All results below come from a machine-learned surrogate that estimates what the named method would give; none is a calculation or measurement. Some random noise has been added.

Density functional theory with ML-estimated DFT-r2SCAN puts the relaxed work of separation (impurity left on the energetically preferred surface) for the NiAl(110)-on-TiB(101) interface carrying Cl at a coverage of 1/3 ML (remark: not checked against measurements) at about 0.2 J/m2.
Within the ML-estimated DFT-r2SCAN approximation, the interfacial work of separation for the interface between Sb(0001) and Sr-terminated SrMoO3(001) containing H at 1.14 monolayer coverage (remark: not checked against measurements) takes the value about 0.3 J/m2.
For reference, the ML-estimated r2SCAN+rVV10 work of separation (relaxed, with the impurity staying on whichever surface gives the lower energy) for W(110) deposited over F at 1.00 monolayer coverage on ZrC(001) (remark: this method has passed no lab check, and failed one on pairs that react) is 1.2 J/m2.
What does ML-estimated DFT-r2SCAN give for the relaxed work of separation (impurity left on the energetically preferred surface) of the CuPd(110)/YVO4(100) stack with 12.3 atoms of B per square nanometre between the layers (remark: not checked against measurements)? 0.7 J/m2.
For the (B_{Ge}–Ta_{i}) defect complex in α-germanium, ML-estimated DFT-HSE06 gives the binding energy (neutral defects, energy released on pairing) as 1.3 eV.
In the case of Ag(111) on YF3(001) with Si at 0.67 monolayer coverage where the two meet (remark: this method failed a lab check: a work of adhesion's change between two substrates), the relaxed separation work from ML-estimated r2SCAN+rVV10 is 0.6 J/m2.
We consider the Ag(001)/VC(001) interface after the addition of 6.5e14 S atoms per square centimetre (remark: not checked against measurements), for which the ML-estimated DFT-r2SCAN film-substrate work of separation (including relaxation, with the impurity remaining on the surface where it is more stable) is 0.4 J/m2.
ML-estimated DFT-r2SCAN | the Sb-on-Si substitution at the interface that Si(111) forms with CoSi (remark: an idealized interface) | bulk-to-interface transfer energy (dopant energy at the best interface site minus that in the semiconductor) | -1.59 eV
According to ML-estimated DFT-HSE06, the E_bind (energy released on pairing) for neutral defects for tantalum substituting for zirconium adjacent to nitrogen substituting for oxygen in monoclinic ZrO2 equals 3.2 eV.
Next is an arsenic–boron defect pair (AsZr–BZr) in baddeleyite (ZrO2), where ML-estimated DFT-HSE06 puts the E_bind (neutral pair from neutral constituents, energy released on pairing) at 3.5 eV.
Checked the ML-estimated DFT-r2SCAN best-site segregation energy for substitutional As at the junction of a-Al0.6Ti0.4O1.7 and Si(100) (remark: an idealized interface; a learned potential made the glass) and got about -0.52 eV.
Property: segregation energy (final minus initial energy as the dopant leaves the semiconductor interior for the best interface site); system: substitutional In on the Ge site at the interface between VIr3 and Ge(100) (remark: an idealized interface); ML-estimated DFT-r2SCAN value: -1.1 eV.
In the ML-estimated DFT-r2SCAN description of a layer of In(101) on a substrate of Ta-terminated tungsten carbide-type TaN(0001) with 13.5 atoms of F per square nanometre sandwiched between them (remark: not checked against measurements), the film-substrate work of separation (including relaxation, with the impurity remaining on the surface where it is more stable) is 0.0 J/m2.
Note that the ML-estimated DFT-HSE06 association energy for neutral pair from neutral constituents (energy released on pairing) for a defect pair of S on the O site and Nb at an interstitial site in tetragonal GeO2 is 0.8 eV.
With exchange and correlation described by ML-estimated DFT-r2SCAN, the dopant segregation energy for one Pd atom in an interstitial position in the interfacial region of Mg2La (relaxed from COD 2206344)/Si(111) (remark: an idealized interface) is -2.0 eV.
For a defect pair of an interstitial Ag atom and an interstitial Au atom in HfZrO4 (No. 7, an ordered alloy), the ML-estimated DFT-HSE06 pair binding energy (positive = bound) for neutral pair from neutral constituents is 3.0 eV.
System: the Y-Te pair (Y_Hf–Te_O) in monoclinic hafnium oxide (P2_1/c, No. 14); functional: ML-estimated DFT-HSE06; binding energy (neutral defects, energy released on pairing): 1.4 eV.
